Estimates for ideal, clean interfaces

Compound  Functional  Remark  W_sep [J/m²]
hexagonal Co(10-11)/orthorhombic VB(010) junction  ML-r2SCAN+rVV10  -  5.55
Bi(0001) on Ni2Si(101)  ML-r2SCAN+rVV10  this method has passed no lab check, and failed one on pairs that react  1.48